Crystal & Space group & Method & Bulk modulus [GPa] \\
\hline
LuPSe4 & I41/acd & ML-r2SCAN & 33.2 \\
Ta$_{3}$Au$_{2}$S$_{6}$ & P6$_{3}$/mmc & ML-r2SCAN & 94 \\
Mg3MoN3 & R-3 & ML-r2SCAN & 135 \\
La2NbO4 & P4/n & ML-r2SCAN & 130 \\
LaPd$_{2}$Sc & R$\bar{3}$m & ML-r2SCAN & 83 \\
RhPt3Sb8 & P2/m & ML-r²SCAN+rVV10 & 117 \\
Ca$_{7}$Mg$_{14}$AlGa$_{22}$Ge$_{14}$Pt$_{7}$ & R3 & ML-r2SCAN & 75 \\
Ca$_{3}$Lu$_{2}$RhFe$_{4}$C$_{10}$ & Amm2 & ML-r2SCAN & 128 \\
Rb$_{8}$Na & I4/mmm & ML-r²SCAN+rVV10 & 8.0 \\
CuBe$_{3}$ & P2$_{1}$/m & ML-r2SCAN & 145 \\
Nb2Se3 & P21/m & ML-PBEsol & 81 \\
LuYSi$_{2}$O$_{7}$ & C2 & ML-r2SCAN & 148 \\
Ag$_{3}$Ni$_{4}$Zn$_{2}$ & C2/m & ML-r2SCAN & 142 \\
Ba2Ra5RhN4 & Cmm2 & ML-r2SCAN & 20.3 \\
Ca$_{7}$La$_{3}$Si$_{9}$Ag$_{3}$Ir$_{12}$ & P$\bar{4}$m2 & ML-r2SCAN & 113 \\
Nb$_{2}$AuAg & I4/mmm & ML-r2SCAN & 171 \\